# A fitted model's guesses for known or invented materials

| crystal | space group | system | functional | remark | result |
|---|---|---|---|---|---|
| Mg$_3$TeS$_6$ | No. 148 | - | ML-r²SCAN+rVV10 | - | static ε$_r$ 12.9 |
| a-(SnO$_2$)$_{0.6}$(SiO$_2$)$_{0.23}$(MgO)$_{0.17}$ | - | - | ML-r²SCAN with HSE06's shift | a learned potential made the glass; this method failed a lab check | estimated Tauc optical gap 3.05 eV |
| RuRb$_3$H$_7$ | No. 42 | boron atom occupying a rubidium lattice site (BRb) | ML-r²SCAN with HSE06 band edges | further charges may be stable | (0/+) donor level above the valence band 2.46 eV |
| crystalline Mo$_3$AlC$_4$ on top of a-Al$_2$O$_3$ | - | - | ML-DFT (r2SCAN) | a learned potential made the glass | unrelaxed W$_{ad}$ 1.52 J/m² |
| Ta$_2$YK$_3$O$_8$ | No. 164 | - | ML-r²SCAN+rVV10 | - | estimated bandgap energy 5.05 eV |
| NbTa$_2$O$_6$(701) | No. 136 | from the bulk band edges | ML-hybrid DFT (HSE06) | - | E$_{vac}$ − E$_{VBM}$ 4.48 eV |
| amorphous Ta46In22Sb32 | - | - | ML-r²SCAN+rVV10 | a learned potential made the glass | modulus of elasticity in tension 76 GPa |
| La2AgS4 | Fdd2 | - | ML-hybrid DFT (HSE06) | - | estimated bandgap energy 0.00 eV |
| FeAlLi$_4$P$_2$N$_2$ | No. 188 | - | ML-DFT (r2SCAN) | without LO-TO splitting | maximum zone-center phonon frequency (no LO-TO splitting) 888 cm^-1 |
| tetragonal NbP(101) on an enargite-type Cu$_3$PSe$_4$(010) substrate | - | - | ML-r²SCAN+rVV10 with HSE06 band edges | this method failed a lab check | n-type barrier height 0.59 eV |
| ordered LaMg$_{1.5}$Zn$_{0.5}$ | No. 166 | - | ML-DFT (r2SCAN) | - | plasma frequency 3.44 eV |
| Sc$_8$MnSn$_3$Se$_{16}$ | No. 166 | - | ML-r²SCAN+rVV10 | - | estimated bandgap energy 0.71 eV |
| CaDyPO(0001) | No. 166 | from the bulk band edges | ML-hybrid DFT (HSE06) | 4f levels left out | E$_{vac}$ − E$_{VBM}$ 2.54 eV |
| Tb5Cu2Bi | I4/mcm | - | ML-DFT (r2SCAN) | - | shear modulus 21.9 GPa |
| a-Zr$_8$C$_{69}$H$_{23}$ (at.%, 1.929 g/cm3) | - | - | ML-r²SCAN+rVV10 | a learned potential made the glass | modulus of elasticity in tension 143 GPa |
| NaBr·2H$_2$O | No. 14 | hydrogen-site vacancy (VH), in the growth regime where the defect forms most readily | ML-r²SCAN+rVV10 with HSE06 band edges | further charges may be stable | midgap formation energy 1.20 eV |